Estimated by a model fitted to DFT

surrogate r²SCAN+rVV10 predicts that I-42d cadmium silicon arsenide (110) on a P4/mmm potassium tetrachloroplatinate (111) substrate has a separation work of 0.29 J/m^2. surrogate r²SCAN+rVV10 gives tetragonal YSi$_2$(001) deposited on cubic RbAu(100) (remark: this method failed a lab check: work of separation) a separation work of 1.51 J/m^2. surrogate r²SCAN+rVV10 predicts that tetragonal Mo$_2$N(101) deposited on tetragonal Fe$_2$B(211) has a separation work of 5.1 J/m^2. surrogate r²SCAN+rVV10 predicts that trigonal TiTe$_2$(0001) deposited on tetragonal Ta$_2$Si(101) has a separation work of 1.36 J/m^2. surrogate r²SCAN+rVV10 predicts that tetragonal CuGaS$_2$(110) deposited on tetragonal LaCuOSe(101) has a separation work of 0.61 J/m^2. surrogate r²SCAN+rVV10 predicts that Fm-3m Ni(110) on P63/mmc Lu(10-10) has a separation work of 4.57 J/m^2. surrogate r²SCAN+rVV10 gives P4/mmm FePt(001) on R-3m NaHF2(11-20) (remark: this method failed a lab check: work of separation) a separation work of 0.57 J/m^2. surrogate r²SCAN+rVV10 gives hexagonal C(0001) deposited on cubic LaSn$_3$(111) a separation work of 0.37 J/m^2. surrogate r²SCAN+rVV10 gives tetragonal Mn$_2$Au(001) deposited on face-centered cubic Pb(111) a separation work of 1.94 J/m^2. surrogate r²SCAN+rVV10 predicts that rhombohedral SrCN$_2$(01$\bar{1}$2) deposited on orthorhombic Sb$_2$Se$_3$(101) has a separation work of 0.33 J/m^2. surrogate r²SCAN+rVV10 gives Pnma ZrPtGe(001) on Fm-3m HfC(100) a separation work of 2.41 J/m^2. surrogate r²SCAN+rVV10 gives orthorhombic Ru$_5$Si$_3$(010) deposited on hexagonal YSi$_2$(10$\bar{1}$1) a separation work of 3.61 J/m^2. surrogate r²SCAN+rVV10 gives orthorhombic LaYO$_3$(001) deposited on monoclinic TiS$_3$(10$\bar{1}$) a separation work of 0.68 J/m^2. surrogate r²SCAN+rVV10 gives antifluorite Rh$_2$P(111) deposited on cubic Rb$_2$Te(111) (remark: this method failed a lab check: work of separation) a separation work of 0.61 J/m^2. surrogate r²SCAN+rVV10 gives I-43d Y2C3(100) on P4mm BaTiO3(100) (remark: this method failed a lab check: work of separation) a separation work of 2.44 J/m^2. surrogate r²SCAN+rVV10 predicts that B2 TmTl(110) deposited on hexagonal WN(0001) has a separation work of 4.05 J/m^2.